Surrogate-model predictions

{"formula": "beta-Ga2O3", "sg": "C2/m, No. 12", "case": "Ga self-interstitial neighboring Mo incorporated on the Ga sublattice", "xc": "estimated HSE06", "remark": "shallow levels aren't counted", "(5+/4+) level relative to the valence band maximum [eV]": 1.17}
{"formula": "fluorite CaF2", "case": "Cu interstitial neighboring Sb incorporated on the Ca sublattice", "xc": "ML-predicted HSE06", "binding energy Eb for Sb_Ca′ + Cu_i× -> (Sb_Ca–Cu_i)′ (positive if bound) [eV]": 1.49}
{"formula": "4H-CSi", "sg": "P63mc, No. 186", "case": "Sc incorporated on the Si sublattice neighboring O incorporated on the Si sublattice", "xc": "ML-predicted HSE06", "remark": "shallow levels aren't counted", "acceptor ionization energy (0/-) [eV]": 1.66}
{"formula": "wurtzite GaN", "sg": "P63mc, No. 186", "case": "Sr incorporated on the Ga sublattice neighboring F incorporated on the N sublattice", "xc": "surrogate HSE06", "remark": "shallow levels aren't counted", "(+/-) level relative to the valence band maximum [eV]": 3.04}
{"formula": "HfO2", "sg": "Pca21", "case": "N migration by the vacancy mechanism, polar orthorhombic, on O's site, paired with a vacancy of O, charge +3", "xc": "ML-predicted HSE06", "migration barrier [eV]": 1.26}
{"formula": "N4Si3", "sg": "P63/m, No. 176", "case": "interstitial vanadium diffusion, β-phase, q = +3", "xc": "estimated r2SCAN", "migration barrier [eV]": 0.73}
{"formula": "Al2O3 (aluminum oxide)", "sg": "C2/m, No. 12", "case": "interstitial Fe (Fe_i) diffusion, θ-phase, q = +2", "xc": "ML-estimated HSE06", "migration barrier [eV]": 0.57}
{"formula": "CdTe (cadmium telluride)", "sg": "F-43m, No. 216", "case": "interstitial I (I_i) diffusion, zinc-blende, q = -1", "xc": "ML-predicted r2SCAN", "migration barrier [eV]": 0.84}
{"formula": "c-BN", "case": "Re incorporated on the B sublattice neighboring Ge incorporated on the B sublattice", "xc": "ML-predicted HSE06", "remark": "shallow levels aren't counted", "(-/2-) level relative to the valence band maximum [eV]": 5.72}
{"formula": "ZnS (zinc sulfide)", "sg": "F-43m, No. 216", "case": "interstitial Pd (Pd_i) diffusion, zinc-blende, q = +2", "xc": "ML-predicted r2SCAN", "migration barrier [eV]": 0.72}
{"formula": "GaSb (gallium antimonide)", "sg": "F-43m, No. 216", "case": "vacancy-mediated W diffusion on the Ga sublattice, zinc-blende, q = -1", "xc": "surrogate HSE06", "migration barrier [eV]": 1.99}
{"formula": "α-quartz SiO2", "sg": "P3221", "case": "I on O's site next to K on Si's site", "xc": "surrogate HSE06", "remark": "shallow levels aren't counted", "(2+/+) level relative to the valence band maximum [eV]": 1.46}
{"formula": "wurtzite BeO", "sg": "P63mc, No. 186", "case": "S incorporated on the O sublattice neighboring La incorporated on the Be sublattice", "xc": "ML-HSE06", "remark": "shallow levels aren't counted", "(2+/+) level relative to the valence band maximum [eV]": 1.08}
{"formula": "Ge", "sg": "Fd-3m, No. 227", "case": "vacancy-mediated Lu diffusion on the Ge sublattice, diamond-cubic, q = -1", "xc": "estimated r2SCAN", "migration barrier [eV]": 1.7}
{"formula": "rutile GeO2", "sg": "P42/mnm, No. 136", "case": "Sr incorporated on the Ge sublattice neighboring I incorporated on the O sublattice", "xc": "ML-predicted HSE06", "binding energy Eb for I_O•• + Sr_Ge• -> (I_O–Sr_Ge)••• (positive if bound) [eV]": 2.34}
{"formula": "cubic O3Sc2", "case": "Zn incorporated on the Sc sublattice neighboring C incorporated on the O sublattice", "xc": "ML-HSE06", "binding energy Eb for EF at midgap (positive if bound) [eV]": 2.85}